A fitted model's guesses.

We ran an ML model of the study of a defect (r2SCAN, against HSE06's band edges) on a Ge-for-As substitution in Ba₂As₆O₁₁ (P1, no. 1) (remark: further charges may be stable) and found that its defect formation energy for a midgap Fermi level, minimized over the allowed atomic chemical potentials is 1.32 eV.
When Re(0001) in contact with YOF(0001) is calculated with ML-r2SCAN+rVV10 with HSE06 band edges, the Ec − EF at the interface is 2.97 eV.
We ran ML-r2SCAN meta-GGA on ScAgAl₂ (P4/mmm, no. 123) and found that its bulk modulus is 93 GPa.
When PbBi₃ (001) (P4/mmm, no. 123) is calculated with ML-r2SCAN+rVV10, the work function φ is 3.95 eV.
When Y3RhIr2Bi3 (P-62m) is calculated with ML-r2SCAN meta-GGA, the bulk modulus is 114 GPa.
We ran ML-r2SCAN+rVV10 on P4/mmm TiAl(001) on Fm-3m RbBr(100) (remark: this method failed a lab check) and found that its work of separation W_sep is 0.48 J/m^2.
We ran ML-HSE06 hybrid DFT on the (331) surface of Rb2BiPuO6 (Fm-3m) (from the bulk band edges) and found that its ionisation energy is 5.65 eV.
When La₂Y₄Zn₃Cu₃ (Cm, no. 8) is calculated with ML-r2SCAN meta-GGA, the ħω_p is 2.33 eV.
When TlLaTeS (R-3m) is calculated with ML-r2SCAN meta-GGA, the optical permittivity ε_opt is 7.74.
When a C-for-N substitution in Si₃N₄ (P6₃/m, no. 176) is calculated with ML-HSE06 hybrid DFT (remark: further charges may be stable), the (-1/0) charge transition level above the VBM is 2.44 eV.
When Fm-3m TbAs(100) on Ia-3 Mg3P2(100) is calculated with ML-r2SCAN+rVV10 with HSE06 band edges (remark: this method failed a lab check; 4f levels left out), the Ec − EF at the interface is 0.93 eV.
We ran ML-HSE06 hybrid DFT on Br on O's site in MgZnO2 (P3m1) (remark: further charges may be stable) and found that its (0/+1) charge transition level above the VBM is 3.51 eV.
We ran ML-HSE06 hybrid DFT on AgTa(AsO₄)₂ (C2/m, no. 12) and found that its predicted Eg is 3.75 eV.
When Sc₅Nb₂C₅ (C2/m, no. 12) is calculated with ML-r2SCAN, quasi-harmonic to first order, the r2SCAN-calculated average linear thermal expansivity at T = 300 K is 6.3 ×10⁻⁶ K⁻¹.
When glassy 50.6SrO·37.1SiO₂·12.4Y₂O₃ is calculated with ML-r2SCAN meta-GGA (remark: a learned potential made the glass), the static dielectric constant is 11.6.
When Rb₃Gd₆Ti₄Se₂₀ (Pmm2, no. 25) is calculated with ML-r2SCAN meta-GGA, the predicted Eg is 0.00 eV.
When Hf and Zr on each other's sites in ZrHfBi (Pnma) (charge: 0) is calculated with ML-r2SCAN meta-GGA, the energy required to interchange two atoms on nearby lattice sites is 0.30 eV.
We ran ML-HSE06 hybrid DFT on C22H32N6O6 (P-1) and found that its predicted Eg is 3.98 eV.
We ran ML-r2SCAN meta-GGA on Hf3Sr on amorphous ZrO2 (remark: a learned potential made the glass; this method failed a lab check) and found that its effective metal work function is 3.54 eV.
When TaMnAl₃Fe₃Os₄ (F4̄3m, no. 216) is calculated with ML-r2SCAN meta-GGA, the predicted Eg is 0.00 eV.
When Ba₈Ga₅MoO₁₁ (C2/c, no. 15) is calculated with ML-r2SCAN meta-GGA, the predicted Eg is 0.00 eV.
We ran ML-r2SCAN+rVV10 on glassy Si₉B₆₇N₂₄ (2.803 g/cm3) (remark: a learned potential made the glass) and found that its elastic modulus (E) is 375 GPa.
When glassy 79.8HfO₂·9.3Nb₂O₅·10.9SiO₂ is calculated with ML-r2SCAN+rVV10 (remark: a learned potential made the glass), the mass per unit volume is 7.81 g cm⁻³.
When CsRb₂HSe (P4/mmm, no. 123) is calculated with ML-r2SCAN+rVV10, the effective mass of holes is 1.31 m_e.
When NdB3O6 (Ibam) is calculated with ML-r2SCAN, quasi-harmonic to first order, the r2SCAN-calculated average linear thermal expansivity at T = 300 K is 4.6 ×10⁻⁶ K⁻¹.
When a crystalline WIrC₂ gate electrode on ZrO₂ is calculated with ML-r2SCAN meta-GGA (remark: a learned potential made the glass; this method failed a lab check), the effective metal work function is 4.36 eV.
We ran ML-r2SCAN meta-GGA on YAuCu₂ (110) (Fm3̄m, no. 225) and found that its surface formation energy is 1.01 J/m^2.
When glassy Ta₁₉Si₆Te₇₀Se₅ is calculated with ML-r2SCAN+rVV10 (remark: a learned potential made the glass), the ΔEf is -0.18 eV atom⁻¹.
We ran ML-r2SCAN+rVV10 on Hg₅TaP (Imm2, no. 44) and found that its ħω_p is 3.63 eV.
We ran ML-DD-r2SCANH with spin-orbit coupling on YbSNbO₇ (P3̄, no. 147) and found that its predicted Eg is 5.27 eV.
When BaCaTa₉O₂₀ (Amm2, no. 38) is calculated with ML-r2SCAN meta-GGA, the formation enthalpy is -3.00 eV atom⁻¹.
We ran ML-r2SCAN+rVV10 on Y14Ga4TeAs6 (C2/m) and found that its ħω_p is 1.56 eV.